compound; space group; theory; result
Sr₃Al₂; Cmmm; ML-r²SCAN; plasma frequency 2.55 eV
Sm₃O₄F (10-17) surface; R-3m; ML-PBEsol; specific surface energy 0.83 J/m^2